Estimated by a model fitted to DFT

1. hexagonal gallium mononitride, phosphorus–arsenic complex (P(Ga)–As(N)): ML-HSE06 binding energy (positive if they attract) (As_N(0) + P_Ga(0) → As_N–P_Ga(0)) 1.09 eV
2. monoclinic hafnium(IV) oxide, rhenium–lanthanum complex (Re(Hf)–La(Hf)): ML-HSE06 (remark: shallow levels aren't counted) transition level above valence band (0/-1) 3.92 eV
3. monoclinic gallium sesquioxide, sulfur–molybdenum complex (S(O)–Mo(Ga)): ML-estimated HSE06 (remark: shallow levels aren't counted) transition level above valence band (+2/+1) 1.97 eV
4. cubic carborundum in F-43m, carbon-vacancy-assisted migration of carbon-site lanthanum, 3C, q=+3: surrogate r²SCAN migration barrier 6.15 eV
5. wurtzite AlN in P63mc, Si on Al's site next to Ta on Al's site: ML-HSE06 binding energy (positive if they attract) (Si_Al(+1) + Ta_Al(+2) → Si_Al–Ta_Al(+3)) -1.03 eV
6. orthorhombic titanium disilicide in Fddd, silicon-vacancy-assisted migration of silicon-site zinc, C54: ML-predicted r²SCAN migration barrier 1.11 eV
7. α-aluminum(III) oxide, strontium–lithium complex (Sr(Al)–Li(Al)): estimated HSE06 (remark: shallow levels aren't counted) transition level above valence band (0/-1) 1.55 eV
8. α-quartz silicon(IV) oxide in P3_221, oxygen–fluorine complex (O(i)–F(O)): estimated HSE06 (remark: shallow levels aren't counted) transition level below conduction band (+1/0) 6.29 eV
9. monoclinic indium gallium zinc oxide in P2/m, vacancy–titanium complex (V(In)–Ti(In)), chemically ordered alloy: surrogate HSE06 (remark: shallow levels aren't counted) transition level above valence band (+1/-1) 1.04 eV
10. diamond (carbon), chlorine–tin complex (Cl(i)–Sn(C)): estimated HSE06 binding energy (positive if they attract) (Sn_C(0) + Cl_i(-1) → Sn_C–Cl_i(-1)) 0.91 eV
11. monoclinic ZrO2 in P21/c, K on Zr's site next to interstitial O: surrogate HSE06 binding energy (positive if they attract) (Fermi level at mid-gap) 0.56 eV
12. beta-trisilicon tetranitride, iron–vacancy complex (Fe(i)–V(Si)): ML-estimated HSE06 (remark: shallow levels aren't counted) transition level below conduction band (+2/0) 5.1 eV
13. 2H-WSe2 in P63/mmc, Mg on W's site next to Na on W's site: ML-estimated HSE06 binding energy (positive if they attract) (Mg_W(-1) + Na_W(-1) → Mg_W–Na_W(-2)) 1.25 eV
14. h-BN in P63/mmc, F on N's site next to P on N's site: ML-estimated HSE06 (remark: shallow levels aren't counted) transition level above valence band (+2/+1) 2.31 eV
15. cubic cadmium(II) telluride in F-43m, migration of the tantalum interstitial, zinc-blende, q=+1: ML-predicted r²SCAN migration barrier 0.95 eV
16. TiO2 in I41/amd, Au migration by the interstitial mechanism, anatase, charge +2: estimated r²SCAN migration barrier 1.33 eV